ML estimates for possibly hypothetical materials (not simulated directly)

With ML-r²SCAN+rVV10, we obtain for a nickel monoaluminide (110) coating on zirconium carbide (001) (rock salt type) (remark: this method failed a lab check) an interfacial work of adhesion (bounded above by 2γ of the metal) of 2.30 J/m2. Calculations on a cadmium(0001) coating on magnesium orthosilicate (100) (olivine type) with ML-r²SCAN+rVV10 (remark: this method failed a lab check) yield an interfacial work of adhesion (bounded above by 2γ of the metal) of 0.66 J/m2. With ML-r²SCAN+rVV10, we obtain for an osmium(0001) coating on magnesium oxide (110) (rock salt type) (remark: this method failed a lab check) an interfacial work of adhesion (bounded above by 2γ of the metal) of 2.14 J/m2. Calculations on a chromium(110) coating on dititanium nitride (110) (anti-rutile type) with ML-r²SCAN+rVV10 (remark: this method failed a lab check) yield an interfacial work of adhesion (bounded above by 2γ of the metal) of 3.29 J/m2. With ML-r²SCAN+rVV10, we obtain for a ruthenium(0001) coating on aluminum fluoride (01−12) (rhombohedral trifluoride type) (remark: this method failed a lab check) an interfacial work of adhesion (bounded above by 2γ of the metal) of 0.52 J/m2. Calculations on a nickel(111) coating on bismuth oxide (010) (bismite type) with ML-r²SCAN+rVV10 (remark: this method failed a lab check) yield an interfacial work of adhesion (bounded above by 2γ of the metal) of 1.08 J/m2. Calculations on CuAu(101) on BaF2(111) (fluorite structure) with ML-r²SCAN+rVV10 (remark: this method failed a lab check) yield an interfacial work of adhesion (bounded above by 2γ of the metal) of 0.484 J/m2. Calculations on TiN(001) on La2SiO5(100) (X1 oxyorthosilicate structure) with ML-r²SCAN+rVV10 (remark: this method failed a lab check) yield an interfacial work of adhesion (bounded above by 2γ of the metal) of 1.08 J/m2. With ML-r²SCAN+rVV10, we obtain for a lanthanum(001) coating on scandium phosphate (100) (zircon type) (remark: this method failed a lab check) an interfacial work of adhesion (bounded above by 2γ of the metal) of 1.08 J/m2. With ML-r²SCAN+rVV10, we obtain for a gold(111) coating on Zr-ended zirconium tin carbide (0001) (211 MAX type) (remark: this method failed a lab check) an interfacial work of adhesion (bounded above by 2γ of the metal) of 2.46 J/m2. Calculations on a rhodium(001) coating on tantalum nitride (10−10) (tungsten carbide structure) with ML-r²SCAN+rVV10 (remark: this method failed a lab check) yield an interfacial work of adhesion (bounded above by 2γ of the metal) of 3.30 J/m2. With ML-r²SCAN+rVV10, we obtain for a magnesium(0001) coating on titanium dioxide (101) (anatase structure) (remark: this method failed a lab check) an interfacial work of adhesion (bounded above by 2γ of the metal) of 1.00 J/m2.